Crystal, Method, Remark, Work of separation [J/m²]
Cu3Au-type PaIr3(111)/monoclinic HfTe3(001) junction, ML-r2SCAN+rVV10, this method failed a lab check, 1.68
cubic YIr2(111)/tetragonal AgAuF4(110) junction, ML-r2SCAN+rVV10, this method failed a lab check, 5.15
P-3m1 AgScSe2(10-10) on P-4m2 InGaP2(001) [zincblende (100)], ML-r2SCAN+rVV10, this method failed a lab check, 0.92
Fm-3m Rh2P(110) on Pnma BaSi2O5(100), ML-r2SCAN+rVV10, this method failed a lab check, 0.50
fcc Rh(110)/α-BiNbO4(010) junction, ML-r2SCAN+rVV10, this method failed a lab check, 1.45
cubic Co2MnSi(110)/tetragonal VNi3(101) junction, ML-r2SCAN+rVV10, this method failed a lab check, 4.87
tetragonal TiAl3(101)/rhombohedral Sb2TeSe2(0001) junction, ML-r2SCAN+rVV10, this method failed a lab check, 1.49
cubic GaSb(110)/orthorhombic LaScO3(001) junction, ML-r2SCAN+rVV10, this method failed a lab check, 1.00
Fm-3m La(111) on P6/mmm HfB2(0001), ML-r2SCAN+rVV10, this method failed a lab check, 4.67
F-43m InP(110) on Fm-3m Mg2Si(111), ML-r2SCAN+rVV10, this method failed a lab check, 0.84
cubic NbN(100)/monoclinic TiS3(001) junction, ML-r2SCAN+rVV10, this method failed a lab check, 1.38
orthorhombic CaH2(011)/rhombohedral InSe(0001) junction, ML-r2SCAN+rVV10, this method failed a lab check, 0.30